Values estimated by a neural network for materials that may not exist (not first-principles results).

We ran ML-r2SCAN and r2SCAN+rVV10 on Ca2Cd2Sb3 in C2/m, monoclinic and found that its ε_s is 22.

We ran ML-r2SCAN+rVV10 on CaCdGeS4 in Pmn21, orthorhombic and found that its ε_s is 10.

We ran ML-DFT-r2SCAN on Ca11(CN2)2N6 in P42/mnm and found that its ε_s is 16.

We ran ML-DFT-r2SCAN on Al2Ge2O7 in C2/c and found that its ε_s is 7.

We ran ML-r2SCAN and r2SCAN+rVV10 on NbSeBr3 in P2/c, monoclinic and found that its ε_s is 7.

We ran ML-DFT-r2SCAN on LiY2PO6 in P-1, triclinic and found that its ε_s is 11.

We ran ML-DFT-r2SCAN on Mg3WO6 in P4bm, tetragonal and found that its ε_s is 16.

We ran ML-DFT-r2SCAN on Ac6Zr4Pt2O21 in Pca21, orthorhombic and found that its ε_s is 25.

We ran ML-DFT-r2SCAN on AlSi3C3N in R3m, rhombohedral and found that its ε_s is 9.

We ran ML-DFT-r2SCAN on LiSr4Ga3N6 in Im-3m and found that its ε_s is 21.

When CaY2ZrO6 in P21/c, monoclinic is calculated with ML-DFT-HSE06, the ε_s is 25.

When Gd2Te2O9 in P21/c, monoclinic is calculated with ML-r2SCAN+U, with HSE06's ε∞, the ε_s is 14.

We ran ML-r2SCAN+U and HSE06 on MgPaUO6 in P21/c and found that its ε_s is 22.

When Ag2SnTe2Se in Cmc21, orthorhombic is calculated with ML-r2SCAN and r2SCAN+rVV10, the ε_s is 15.

When BiTeI (bismuth telluroiodide) in Pnma, orthorhombic is calculated with ML-r2SCAN and r2SCAN+rVV10, the ε_s is 29.

We ran ML-r2SCAN and r2SCAN+rVV10 on CaCuSe5O15 in Pnma and found that its ε_s is 7.